Surrogate-model predictions

ZnGeAs$_2$(101) covered by Cu$_2$ZnGeSe$_4$(101) | surrogate r2SCAN+rVV10 | separation work 0.9 J/m^2
R-3c Ti2O3(01-12) on Fm-3m ZrO2(110) | surrogate r2SCAN+rVV10 (remark: this method failed a lab check: work of separation) | separation work 2.23 J/m^2
fluorite-type BaF$_2$(111)–La(111) interface | surrogate r2SCAN+rVV10 (remark: this method failed a lab check: a work of adhesion's change between two substrates) | ideal work of separation (W$_{sep}$) 0.7 J/m^2
P-6m2 GaSe(0001) on P-3m1 ZrS2(0001) | surrogate r2SCAN+rVV10 | separation work 0.3 J/m^2
monoclinic MoO$_2$(010) covered by hexagonal NbN(10-10) | surrogate r2SCAN+rVV10 | separation work 0.84 J/m^2
LaS(100) covered by ScS(100) | surrogate r2SCAN+rVV10 | separation work 0.66 J/m^2
Pm-3m MgPd(110) on Fm-3m YSb(100) | surrogate r2SCAN+rVV10 | separation work 1.47 J/m^2
Rh(111) on In2O3(01−12) (corundum structure) | surrogate r2SCAN+rVV10 (remark: this method failed a lab check: a work of adhesion's change between two substrates) | ideal work of separation (W$_{sep}$) 2.04 J/m^2
ZnF$_2$(101) covered by CsCuO(110) | surrogate r2SCAN+rVV10 | separation work 0.47 J/m^2
FeP$_2$(001) covered by Sr$_4$As$_2$O(101) | surrogate r2SCAN+rVV10 | separation work 1.54 J/m^2
LiBr(100) covered by ScSi(010) | surrogate r2SCAN+rVV10 (remark: this method failed a lab check: work of separation) | separation work 0.47 J/m^2
Pm-3m TbMg(111) on Fm-3m NbN(100) | surrogate r2SCAN+rVV10 | separation work 2.11 J/m^2
BaZrO$_3$(110) covered by BaMg$_2$Sb$_2$(0001) | surrogate r2SCAN+rVV10 | separation work 1 J/m^2
Ge(111) covered by AgLaOS(001) | surrogate r2SCAN+rVV10 | separation work 1.17 J/m^2
TiTe$_2$(0001) covered by FeNi$_3$(111) | surrogate r2SCAN+rVV10 | separation work 1.48 J/m^2
pseudobrookite-type Ta$_3$N$_5$(011)–Sr(111) interface | surrogate r2SCAN+rVV10 (remark: this method failed its lab check) | ideal work of separation (W$_{sep}$) 2.11 J/m^2